# ML estimates for known or invented materials (not first-principles results)

Calculations on Si21.8La15.5Sc2.4O40.5N19.9 glass with ML-HSE06 (remark: a learned potential made the glass) yield a predicted energy gap including band tails of 4.2 eV.
Calculations on crystalline W3Au/amorphous HfO2, interfacial oxygen 7 nm⁻² with ML-r2SCAN (remark: a learned potential made the glass; this method failed a lab check) yield an effective work function of 4.8 eV.
With ML-r2SCAN, we obtain for IrFeLa (Imma, #74) a rigidity modulus of 39 GPa.
With ML-r2SCAN, we obtain for ZrLu/amorphous Al2O3 (remark: a learned potential made the glass) a W_sep (unrelaxed) of 3.9 J m-2.
With ML-r2SCAN, we obtain for non-crystalline iron-tungsten-boron (59 at.% Fe, 7 at.% W and 34 at.% B) (remark: a learned potential made the glass) a gravimetric density of 8.4 g/cc.
Calculations on HfNBr (2L) with ML-r²SCAN+rVV10 (remark: this method failed a lab check) yield a W_sep of 0.25 J m-2.
Calculations on Y2FeMoO6 (P1) with ML-r²SCAN+U yield a predicted electronic band gap of 1.4 eV.
Calculations on PdTe2 (0001) on top of CuAlS2 (101) with ML-r²SCAN+rVV10 (remark: this method failed a lab check) yield an ideal work of separation of 0.4 J m-2.
With ML-r2SCAN, we obtain for TaTi3C3 (Cmcm, #63) an electrical resistivity at 300 K of 36 μΩ cm.
Calculations on the junction between In0.5Al0.3125Ga0.1875As and Al0.1875Ga0.8125As0.3125P0.6875, pseudomorphic on In0.9125Al0.0875As(001) with ML-HSE06 + SOC (remark: this method failed a lab check) yield a conduction band lineup (Al0.1875Ga0.8125As0.3125P0.6875 measured from In0.5Al0.3125Ga0.1875As) of 0.1 eV.
Calculations on Sn3Al2MgSe10 (Pc, #7) with ML-r2SCAN yield a r2SCAN electronic dielectric constant of 6.4.
Calculations on Ta-doped GeO2 glass (15 cation % Ta) with ML-r2SCAN (remark: a learned potential made the glass) yield a per-atom formation energy of -2.3 eV per atom.
Calculations on AlGdEu2F12 (I-4, #82) with ML-HSE06 yield a predicted electronic band gap of 4.9 eV.
With ML-HSE06, we obtain for Si-Al-La-O glass (cation ratio Si:Al:La = 58:26:16) (remark: a learned potential made the glass) a predicted energy gap including band tails of 5.7 eV.
Calculations on CoI2 (2L) with ML-r²SCAN+rVV10 (remark: this method failed a lab check) yield a W_sep of 0.22 J m-2.
With ML-r2SCAN, we obtain for ReTaZnON3 (P-4m2, #115) a bulk modulus B_0 of 253 GPa.
With ML-HSE06, we obtain for amorphous Ta86Mg14 oxide (remark: a learned potential made the glass) a predicted energy gap including band tails of 4.6 eV.
Calculations on ZrSi2 (010) on top of YGe (111) with ML-r²SCAN+rVV10 (remark: this method failed a lab check) yield an ideal work of separation of 2.5 J m-2.
With ML-r2SCAN, we obtain for AlScZn2S5 (P3m1, #156) a predicted electronic band gap of 1.6 eV.
With ML-r2SCAN, we obtain for amorphous SiO2/HfO2 with an oxide layer of 50% Mo and 50% Y (remark: a learned potential made the glass; this method failed a lab check; the HfO2 is largely crystalline) a threshold voltage shift ΔV_th of -0.26 V.
Calculations on RuCoTe4 (P2_1/c, #14) with ML-r2SCAN yield a bulk modulus B_0 of 91 GPa.
Calculations on GaAuCd2S4 (I-42m, #121) with ML-HSEsol (remark: without LO-TO splitting) yield a highest phonon wavenumber at q = 0 (without LO–TO splitting) of 356 cm⁻¹.
Calculations on a (0001)-oriented Hf2N2O surface (P-3m1, #164) with ML-r2SCAN yield an ionization potential of 6.3 eV.
With ML-r2SCAN, we obtain for a (10-1)-oriented CrLaO4 surface (P2_1/c, #14) an ionization potential of 4.8 eV.